Predictions of a model fitted to DFT for materials that may not exist (not calculations).

* film of ZrNi3(10-11) (P63/mmc) on Sr2TiO4(110) (I4/mmm): ML-r2SCAN+rVV10 with HSE06 band edges (remark: this method failed a lab check) barrier height Φ_Bn 0.0 eV
* orthorhombic Ba4La2AlGaSe10 [Cmc21, #36], point defect V_La: ML-HSE06 (remark: further charges may be stable) (0/-) level relative to the valence band maximum 0.9 eV
* tetragonal barium zirconium hafnium oxide (Ba4Zr3HfO12) [I4mm, #107], neutral point defect V_Zr, zirconium chemical potential at its upper limit: ML-r²SCAN formation energy E_f 16.0 eV
* Re(0001) on Ga2O3(11−20) (corundum structure): ML-r2SCAN+rVV10 with HSE06 band edges barrier height Φ_Bn 0.8 eV